Machine-learning estimates, not calculations

formula & method & remark & work of separation W_sep [J m⁻²] \\
\hline
Li(110) deposited on anti-anatase-structured Mo2N(100) & ML-estimated r2SCAN+rVV10 & this method has passed no lab check, and failed one on pairs that react & 2.32 \\
Fm-3m AcH2(110) on F-43m GaSb(100) & ML-estimated r2SCAN+rVV10 & this method failed a lab check: work of separation & 1.48 \\
film of P-3m1 Sc2C(0001) on F-43m GaAs(110) & ML-estimated r2SCAN+rVV10 & this method failed a lab check: work of separation & 2.39 \\
NiAl(110) deposited on rock salt-structured HfC(110) & ML-estimated r2SCAN+rVV10 & this method has passed no lab check, and failed one on pairs that react & 3.69 \\
film of Cmc21 Cs2S3(010) on Cmcm AgCuS(010) & ML-estimated r2SCAN+rVV10 & - & 0.34 \\
film of Cmc21 BaMgF4(010) on Pnma La2TiO5(001) & ML-estimated r2SCAN+rVV10 & - & 1.15 \\
film of Fm-3m ZrN(100) on Cmcm SrSn(111) & ML-estimated r2SCAN+rVV10 & - & 1.04 \\
film of Pm-3m SmRh(111) on I4/mmm NbPd3(112) & ML-estimated r2SCAN+rVV10 & - & 3.41 \\
I4/mmm TiAl3(001) on P4/mbm Nb3Si2(111) & ML-estimated r2SCAN+rVV10 & - & 3.37 \\
I4/mcm W5Si3(100) on Cmc21 Ge2ON2(010) & ML-estimated r2SCAN+rVV10 & this method failed a lab check: work of separation & 2.73 \\
Na(110) deposited on matlockite-structured LaOBr(001) & ML-estimated r2SCAN+rVV10 & this method failed a lab check: a work of adhesion's change between two substrates & 0.28 \\
film of R-3c Ti2O3(0001) on Pnma GdAlO3(110) & ML-estimated r2SCAN+rVV10 & this method failed a lab check: work of separation & 2.5 \\